Properties predicted by machine learning for real and hypothetical materials (not calculations).

- magnesium sulfide (MgS) (F-43m), Cl at the S position (Cl<sub>S</sub>): ML-HSE (remark: further charges may be stable) trap level E<sub>t</sub> − E<sub>v</sub> (+1/0) 4.30 eV
- bilayer CuTe<sub>2</sub>Cl: ML-r2SCAN+rVV10 (remark: this method failed a lab check) interfacial work of separation 0.329 J/m2
- LiNiCu<sub>3</sub> intermetallic (Cmcm), neutral Li vacancy (V<sub>Li</sub>), lithium-rich environment: ML-r²SCAN defect formation energy 1.42 eV
- Ba<sub>5</sub>Zn<sub>5</sub>CuSnS<sub>12</sub> (P1): ML-r2SCANh ΔH<sub>f</sub> -1.50 eV per atom
- Co(0001) (P6<sub>3</sub>/mmc) on a CaZn<sub>2</sub>As<sub>2</sub>(0001) (P-3m1) substrate: ML-r2SCAN+rVV10 with HSE06 band edges (remark: this method failed a lab check) n-type Schottky barrier 0.65 eV
- AlGaN<sub>2</sub>(0001) covered by Nb<sub>2</sub>Se<sub>3</sub>: ML-r2SCAN with HSE06 band edges (remark: this method failed a lab check) n-type Schottky barrier 0.93 eV
- CdZnTe<sub>2</sub>(110) covered by Mo<sub>2</sub>B: ML-r²SCAN interfacial energy 1.75 J/m2
- Hg<sub>6</sub>Si<sub>2</sub>O<sub>7</sub> (P-3): ML-r2SCAN+rVV10 ΔH<sub>f</sub> -1.40 eV per atom
- Br solute in hcp Co at 600 K: ML-r²SCAN GB segregation free energy -1.11 eV
- RaCuTeO<sub>6</sub> (P-31c): ML-r²SCAN (remark: without LO-TO splitting) ω<sub>max</sub>(Γ) 695 cm^-1
- Zr<sub>3</sub>Si<sub>3</sub>Pd<sub>4</sub>Au<sub>2</sub> (R3m), (0001) facet: ML-r²SCAN work function φ 4.51 eV
- CoSn(0001) (P6/mmm) on RbO(001) (Immm): ML-r2SCAN+rVV10 (remark: this method failed a lab check) separation work 0.49 J/m2
- strontium yttrium iron nitride Sr<sub>3</sub>YFeN<sub>4</sub> (P2<sub>1</sub>): ML-r²SCAN bulk modulus B 78 GPa
- ytterbium platinum arsenide YbPt<sub>2</sub>As<sub>2</sub> (I4/mmm), Yb vacancy diffusion, path: the easiest: ML-r2SCAN on a learned potential's paths migration energy 2.48 eV
- amorphous Si37Te32Zr31 oxide: ML-r2SCAN+rVV10 (remark: a learned potential made the glass) material density 4.23 g/cm^3
- lutetium titanium nitride LuTi<sub>6</sub>N<sub>4</sub> (Cmcm): ML-r²SCAN ρ(300 K) 49 micro-ohm cm